Estimates, from a fitted model

# ML-estimated band gap energy [electron volts]; ML-estimated enthalpy of formation from the elements [eV/atom]; ML-estimated atomic volume [Å³]; ML-estimated bulk modulus [GPa]
H4Co0.15Pt0.85C2Cl2: 2.4, -0.26, 13.95, 12
Na6SeI4: 3.7, -1.39, 32.4, 18
W0.8P0.2S2: 2.0, -0.75, 18.88, 52
Na9Zn2InSn2S12: 2.8, -1.08, 23.0, 30
AgBiP2Se5.4S0.6: 1.4, -0.22, 24.9, 31
Ga3P2As: 2.1, -0.48, 21.0, 80
RbY9(Cd2Se9)2: 2.0, -1.75, 28.3, 56
CuPSe3: 1.7, -0.20, 23.5, 28